Estimated by a model fitted to DFT

compound  theory  remark  work of separation W_sep [J/m^2]
Fe3Al2Si4 (021)/SnO2 (110) stack  surrogate r2SCAN+rVV10  this method failed a lab check: work of separation  2.15
MgSe (100)/Rb2Te (110) stack  surrogate r2SCAN+rVV10  -  0.32